| Crystal | Method | Remark | DC dielectric constant |
|---|---|---|---|
| non-crystalline titanium tantalum germanium oxide (Ta/(Ti+Ta+Ge) = 0.31, Ge/(Ti+Ta+Ge) = 0.06) | ML-DFT (r2SCAN) | a learned potential made the glass | 23.8 |
| amorphous Si57Hf24Y19 oxynitride with 32% N | ML-DFT (r2SCAN) | a learned potential made the glass | 11.7 |
| amorphous Zr65Hf35 oxynitride with 22% N | ML-DFT (r2SCAN) | a learned potential made the glass | 25.3 |
| non-crystalline Al-La-O (cation ratio Al:La = 61:39) | ML-DFT (r2SCAN) | a learned potential made the glass | 15.1 |
| non-crystalline tin aluminum silicon lanthanum oxide (Al/(Sn+Al+Si+La) = 0.24, Si/(Sn+Al+Si+La) = 0.2, La/(Sn+Al+Si+La) = 0.04) | ML-DFT (r2SCAN) | a learned potential made the glass | 11.4 |
| non-crystalline indium tin germanium oxide (Sn/(In+Sn+Ge) = 0.32, Ge/(In+Sn+Ge) = 0.19) | ML-DFT (r2SCAN) | a learned potential made the glass | 14.4 |
| non-crystalline tin aluminum oxide (Al/(Sn+Al) = 0.45) | ML-DFT (r2SCAN) | a learned potential made the glass | 12.3 |
| non-crystalline tantalum zirconium aluminum oxide (Zr/(Ta+Zr+Al) = 0.32, Al/(Ta+Zr+Al) = 0.28) | ML-DFT (r2SCAN) | a learned potential made the glass | 17.0 |
| amorphous Sn40Mo33In27 oxide | ML-DFT (r2SCAN) | a learned potential made the glass | 14.5 |
| non-crystalline silicon germanium boron oxide (Ge/(Si+Ge+B) = 0.26, B/(Si+Ge+B) = 0.06) | ML-DFT (r2SCAN) | a learned potential made the glass | 4.18 |
| amorphous Zn60Fe33In7 oxide | ML-DFT (r2SCAN) | a learned potential made the glass | 13.8 |
| amorphous Ta46Ti37Fe9Si8 oxide | ML-DFT (r2SCAN) | a learned potential made the glass | 19.3 |
| non-crystalline niobium boron silicon zirconium oxide (B/(Nb+B+Si+Zr) = 0.24, Si/(Nb+B+Si+Zr) = 0.11, Zr/(Nb+B+Si+Zr) = 0.06) | ML-DFT (r2SCAN) | a learned potential made the glass | 14.4 |
| amorphous Al44B22Si20Ni14 oxide | ML-DFT (r2SCAN) | a learned potential made the glass | 6.34 |
| amorphous Sn71Si20Zn9 oxide | ML-DFT (r2SCAN) | a learned potential made the glass | 12.4 |
| non-crystalline yttrium silicon oxide (Si/(Y+Si) = 0.48) | ML-DFT (r2SCAN) | a learned potential made the glass | 11.2 |